{"compound": "ZnSi4Ag3Ir4", "space_group": "C2/m", "method": "ML-r2SCAN", "density of states at the Fermi energy [per eV per atom]": 0.247}
{"compound": "intermetallic Hf2Pd4Pt9", "space_group": "I4/m", "method": "ML-r2SCAN", "dielectric loss factor ε″ at 633 nm wavelength": 27.2}
{"compound": "potassium gallium fluoride (K2GaF5)", "space_group": "P4/mmm", "method": "ML-r2SCAN", "density-of-states mass md* for holes [mₑ]": 10.6}
{"compound": "KTi2AgSb2O10", "space_group": "C2", "method": "ML-r2SCAN shifted to the HSE06 gap", "ideal solar conversion efficiency of a 0.5 micron thick PV cell without phonon-assisted absorption [%]": 0.7}
{"compound": "K16Ag14TePb7Se29", "space_group": "P2", "method": "ML-r2SCAN+rVV10 shifted to the HSE06 gap", "RI at 589 nm": 2.84}
{"compound": "Cu(100) [Fm-3m] on top of HfSiO4(100) [I41/amd]", "method": "ML-r2SCAN+rVV10", "interfacial dipole energy [eV]": 0.20}
{"compound": "zirconium tin boride (Zr3Sn2B4)", "space_group": "P-3m1", "method": "ML-r2SCAN", "cohesive energy Ec including the spin-orbit interaction [eV per atom]": 6.04}
{"compound": "platinum telluride (Pt2Te)", "space_group": "Cmcm", "method": "ML-r2SCAN+rVV10", "imaginary dielectric function ε2 (interband only) at 5 eV": 6.78}
{"compound": "strontium cobalt silicide (SrCo2Si)", "space_group": "P63/mmc", "method": "ML-r2SCAN", "worst-axis ρ0λ [×10⁻¹⁶ Ω m²]": 209}
{"compound": "GeTa4Te4", "space_group": "Pbam", "method": "ML-r2SCAN+rVV10", "imaginary dielectric function ε2 (interband only) at 0.75 eV": 4.69}
{"compound": "SrAl2Ge2O8", "space_group": "P-3", "method": "ML-r2SCAN", "volumetric mass density [g cm⁻³]": 3.63}
{"compound": "MgB4ON4", "space_group": "P3m1", "method": "ML-HSE06", "predicted minimum vertical band gap in the presence of SOC [eV]": 6.69}
{"compound": "ordered TiGa1.5Al0.5", "space_group": "Cmcm", "method": "ML-r2SCAN", "magnetic moment per atom [μB/atom]": 0.000}
{"compound": "K2Ca(CO3)2", "space_group": "R-3m", "method": "ML-r2SCAN", "conduction-band effective mass parallel to the ab plane [mₑ]": 0.79}
{"compound": "Ga2GeI8", "space_group": "C2/m", "system": "temperature: 300 K", "method": "ML-r2SCAN+rVV10", "ρc_v [MJ/(m³ K)]": 0.99}
{"compound": "zinc gallium tin antimonide (Zn2GaSn4Sb5)", "space_group": "C2/m", "method": "ML-r2SCAN+rVV10", "width of the photon-energy range with hyperbolic dispersion [eV]": 0.000}